Surrogate-model predictions

According to estimated HSE06, the C-Cr pair (C_{La}–Crᵢ) in hexagonal La₂O₃ (remark: shallow levels aren't counted) has a transition level ε(+7/+5) measured from the VBM of 0.17 eV. At the ML-predicted HSE06 level, the La-Mn pair (La_{In}–Mnᵢ) in c-In₂O₃ shows a binding energy (E_F = E_v + E_g/2, positive means attraction) of 0.17 eV. At the estimated HSE06 level, the Sr-Ti pair (Sr_{Si}–Ti_{Si}) in beta-Si₃N₄ (space group P6₃/m, #176) (remark: shallow levels aren't counted) shows a transition level ε(+1/0) measured from the VBM of 0.5 eV. At the surrogate HSE06 level, the Ga-N pair (Ga_{Zr}–N_{O}) in ZrSiO₄ (space group I4₁/amd, #141) (remark: shallow levels aren't counted) shows a transition level ε(-1/-2) measured down from the CBM of 3.38 eV. According to ML-estimated HSE06, Ca on Ga's site next to a vacancy of As in CuAu-I ordered InGaAs2 (space group P-4m2) (an ordered alloy) has a binding energy (Ca_{Ga} (q = -1) + V_{As} (q = +1) ⇌ (Ca_{Ga}–V_{As}) (q = 0), positive means attraction) of 0.88 eV. At the estimated HSE06 level, the Sn-Fe pair (Sn_{C}–Feᵢ) in 4H-SiC shows a binding energy (Sn_{C} (q = 0) + Feᵢ (q = 0) ⇌ (Sn_{C}–Feᵢ) (q = 0), positive means attraction) of 0.28 eV. According to surrogate HSE06, Agᵢ diffusion in Sc₂O₃ (space group Ia3̄, #206) (bixbyite, q=+2) has a migration barrier of 1.5 eV. At the ML-predicted HSE06 level, Sbᵢ diffusion in YOF (space group R3̄m, #166) (rhombohedral, q=+1) shows a migration barrier of 1.48 eV. At the ML-predicted HSE06 level, the C-vacancy pair (C_{Y}–V_{Y}) in cubic Y₂O₃ (space group Ia3̄, #206) (remark: shallow levels aren't counted) shows a transition level ε(-2/-4) measured from the VBM of 4.85 eV. At the surrogate HSE06 level, As on O's site next to Na on Sn's site in rutile SnO2 (space group P42/mnm) (remark: shallow levels aren't counted) shows a transition level ε(+2/+1) measured from the VBM of 1.79 eV. At the ML-predicted HSE06 level, the Cr-Cr pair (Crᵢ–Crᵢ) in Si (remark: shallow levels aren't counted) shows a transition level ε(+2/+1) measured from the VBM of 0.51 eV. At the ML-estimated r2SCAN level, Taᵢ diffusion in SiGe (space group F4̄3m, #216) (ordered zinc-blende, q=-1) shows a migration barrier of 1.96 eV. According to ML-predicted r2SCAN, diffusion of the S_{Se}-V_{Se} complex in ZnSe (q=0) has a migration barrier of 2.2 eV. At the ML-estimated HSE06 level, the N-N pair (N_{O}–Nᵢ) in α-quartz SiO₂ shows a binding energy (p-type limit, E_F = E_v, positive means attraction) of 1.46 eV. According to ML-HSE06, Zn on Be's site next to interstitial F in wurtzite BeO (space group P63mc) (remark: shallow levels aren't counted) has a transition level ε(-3/-5) measured from the VBM of 9.23 eV. At the ML-HSE06 level, the C-Hf pair (C_{P}–Hf_{Ga}) in GaP shows a binding energy (neutral defects, positive means attraction) of 2.82 eV. At the ML-HSE06 level, the Ta-Ti pair (Ta_{Hf}–Ti_{Hf}) in monoclinic HfO₂ (remark: shallow levels aren't counted) shows a transition level ε(0/-1) measured from the VBM of 4.78 eV. According to ML-estimated r2SCAN, Alᵢ diffusion in SrTiO₃ (space group I4/mcm, #140) (tetragonal, q=+3) has a migration barrier of 0.89 eV. At the ML-estimated HSE06 level, the Na-vacancy pair (Na_{Ga}–V_{O}) in beta-Ga₂O₃ shows a binding energy (Na_{Ga} (q = 0) + V_{O} (q = +2) ⇌ (Na_{Ga}–V_{O}) (q = +2), positive means attraction) of 1.23 eV. At the ML-HSE06 level, the Si-Ti pair (Si_{P}–Ti_{In}) in InP shows a binding energy (neutral defects, positive means attraction) of 1.63 eV. At the surrogate r2SCAN level, Cr migration by the interstitial mechanism in AlN (space group P63mc) (wurtzite, charge +2) shows a migration barrier of 2.36 eV. According to ML-predicted r2SCAN, diffusion of the N_{O}-V_{O} complex in ZrO₂ (space group P4₂/nmc, #137) (tetragonal, q=-1) has a migration barrier of 2.32 eV. At the ML-predicted HSE06 level, Li on Zr's site next to Ta on Zr's site in HfZrO4 (space group Pc) (an ordered alloy) shows a binding energy (Li_{Zr} (q = -1) + Ta_{Zr} (q = +1) ⇌ (Li_{Zr}–Ta_{Zr}) (q = 0), positive means attraction) of 0.4 eV. At the ML-estimated HSE06 level, N on O's site next to Y on Zn's site in wurtzite ZnO (space group P63mc) shows a binding energy (neutral defects, positive means attraction) of 1.81 eV.